These calculated values have been blurred a little, so none is exact.

As for a pair made of an indium atom occupying a gallium lattice site and a gallium interstitial (In_Ga–Gaᵢ) in beta-Ga₂O₃, the pair binding energy (In_Ga⁰ + Gaᵢ⁺³ → (In_Ga-Gaᵢ)⁺³, energy released on pairing) with approximate PBE0 comes out at about -0.40 eV.
Q: What is the approximate HSE06 energy difference, interstitial in the Si interior minus principal interface site for Br as an interstitial at the interface of Ge on Si(001) (1.69×10¹⁴ per cm²)? A: about 0.23 eV.
In approximate HSE06, the (+1/0) level relative to the valence band maximum associated with a scandium vacancy (VSc) in cubic Sc₂O₃ (Ia3̄, cubic) (remark: the host may rearrange around v_Sc(+1)) is about 0.8 eV.
For reference, the approximate HSE06 pair binding energy (neutral pair from neutral constituents, energy released on pairing) for a pair made of an arsenic atom occupying a silicon lattice site and a fluorine atom occupying a carbon lattice site (AsSi–FC) in 4H-SiC is about 2.39 eV.
We consider a Σ3 (112) twin boundary in tungsten with phosphorus replacing the host atom at the spacious site, for which the approximate r2SCAN (VASP, on a learned potential's structure, cutoff ev: 450, mesh ang: 32, semicore: True) GB segregation energy E_seg per defect is about -0.9 eV.
Result for PtSeTe on In2Se3-oct (remark: unreliable, as it has next to no gap), approximate r2SCAN+rVV10 with HSE06 band edges level, electron barrier from In₂Se₃-oct into PtSeTe: 1.58 eV.
The pair binding energy (neutral pair from neutral constituents, energy released on pairing) obtained with approximate HSE06 for a pair made of a carbon atom occupying an oxygen lattice site and a carbon atom occupying an oxygen lattice site (CO–CO) in beta-Ga₂O₃ is 2.27 eV.
Note that the approximate r2SCAN ΔE_seg (Si₀.₅Ge₀.₅ bulk → interface) for the Si₀.₅Ge₀.₅/Ge(001) heterojunction with an interfacial Ge or Si atom replaced by Zn (0.78 x 10^14 cm^-2) (remark: the alloy is an ordered stand-in) is about -0.3 eV.
The approximate HSE06 result for the transfer energy from bulk Si to bulk Ge of interstitial hydrogen at the interface of germanium grown on (110)-oriented silicon (1.59 x 10^14 cm^-2) is about -0.1 eV.
The approximate r2SCAN (Ansatz, on a learned potential's structure, coarse mesh) value of the GB segregation energy E_seg per defect for the (112̄2) ruthenium grain boundary containing an interstitial oxygen impurity in cavity 3 is -0.30 eV.
Applied to a pair made of a silicon atom occupying a zirconium lattice site and fluorine in an interstitial position (Si_Zr–Fᵢ) in monoclinic ZrO₂ (remark: the host may rearrange around Si_Zr–F_i(0); Si_Zr–F_i can rearrange into a lower defect), approximate PBE0 gives the (0/-1) level relative to the valence band maximum as about 1.67 eV.
For a pair made of a carbon atom occupying a silicon lattice site and a sulfur atom occupying an oxygen lattice site (CSi–SO) in α-quartz SiO₂ (P3₂21, trigonal) (remark: C_Si–S_O can rearrange into a lower defect), the (0/-1) level relative to the valence band maximum expected from approximate HSE06 is 7.2 eV.
Here the energy on the substitutional site in the interior of Ge relative to the main interface site for a substitutional Pb impurity (Ge or Si site) at the Ge-on-Si(001) interface (1.69 x 10^14 cm^-2) is given by approximate r2SCAN as about 0.0 eV.
Here the (+1/0) level's depth below the conduction band minimum for an yttrium atom occupying a titanium lattice site (YTi) in anatase TiO₂ (remark: the host may rearrange around Y_Ti(+1)) is given by approximate HSE06 as about 3.0 eV.
Checked the approximate r2SCAN+rVV10 with HSE06 band edges electron barrier from phosphorene into TeO₂ for a TeO₂/phosphorene van der Waals heterostructure and got about 0.61 eV.
Here the upper bound on the migration barrier in the (1 0 0) plane for Al migration by the vacancy mechanism in HfO2 (P21/c, monoclinic, on Hf's site, paired with a vacancy of Hf, charge -5) (remark: The guest and the vacancy have formal charges of one sign, so they may repel, and be kept together only by the definition) is given by approximate r2SCAN as 2.4 eV.
